Estimated by a model fitted to DFT

ML-hybrid DFT (HSE06) gives Cl in an interstitial position paired with a substitutional Zn impurity at the Be site (Cl_i–Zn_Be) in wurtzite BeO (P6_3mc) an E_b (energy cost of separating the pair) for Zn_Be^{-2} + Cl_i^{-1} -> (Zn_Be–Cl_i)^{-3} of 0.58 eV.

surrogate hybrid DFT (HSE06) gives Li in an interstitial position paired with an O substitutional (Li_i–O_Si) in Si an E_b (energy cost of separating the pair) for neutral defects of 1.4 eV.

ML-hybrid DFT (HSE06) predicts that N in an interstitial position paired with Cu in an interstitial position (N_i–Cu_i) in InP has an E_b (energy cost of separating the pair) for Cu_i^{+1} + N_i^{0} -> (Cu_i–N_i)^{+1} of 0.39 eV.

surrogate hybrid DFT (HSE06) gives a substitutional Zr impurity at the Sc site paired with a substitutional C impurity at the Sc site (Zr_Sc–C_Sc) in cubic Sc2O3 an E_b (energy cost of separating the pair) for C_Sc^{+1} + Zr_Sc^{+1} -> (C_Sc–Zr_Sc)^{+2} of 0.33 eV.

estimated hybrid DFT (HSE06) gives an O vacancy defect paired with a substitutional Br impurity at the O site (Vac_O–Br_O) in alpha-quartz SiO2 an E_b (energy cost of separating the pair) for Br_O^{0} + Vac_O^{0} -> (Br_O–Vac_O)^{0} of 1.11 eV.

ML-estimated hybrid DFT (HSE06) gives Mg on Si's site next to interstitial Ni in 3C-SiC (F-43m) an E_b (energy cost of separating the pair) for Mg_Si^{-1} + Ni_i^{+1} -> (Mg_Si–Ni_i)^{0} of 2.06 eV.

surrogate hybrid DFT (HSE06) gives a substitutional P impurity at the Al site paired with a substitutional Ge impurity at the Al site (P_Al–Ge_Al) in AlN an E_b (energy cost of separating the pair) for Ge_Al^{-1} + P_Al^{-2} -> (Ge_Al–P_Al)^{-3} of 0.51 eV.

ML-predicted hybrid DFT (HSE06) gives Mn on B's site next to interstitial C in h-BN (P63/mmc) an E_b (energy cost of separating the pair) for neutral defects of 2.21 eV.

estimated hybrid DFT (HSE06) predicts that a substitutional Na impurity at the Sn site paired with a substitutional Ca impurity at the Sn site (Na_Sn–Ca_Sn) in tetragonal rutile SnO2 has an E_b (energy cost of separating the pair) for Fermi level at the valence band maximum of 1.67 eV.

ML-hybrid DFT (HSE06) gives vanadium in an interstitial position paired with a substitutional B impurity at the Si site in beta-Si3N4 an E_b (energy cost of separating the pair) for B_Si^{-1} + vanadium_i^{0} -> (B_Si–vanadium_i)^{-1} of 0.59 eV.

ML-estimated hybrid DFT (HSE06) gives a substitutional S impurity at the O site paired with a substitutional La impurity at the Hf site (S_O–La_Hf) in zircon-type HfSiO4 an E_b (energy cost of separating the pair) for neutral defects of 1.65 eV.

ML-hybrid DFT (HSE06) gives Co in an interstitial position paired with a substitutional C impurity at the O site (Co_i–C_O) in ZrSiO4 (I4_1/amd) an E_b (energy cost of separating the pair) for C_O^{0} + Co_i^{+2} -> (C_O–Co_i)^{+2} of 1.7 eV.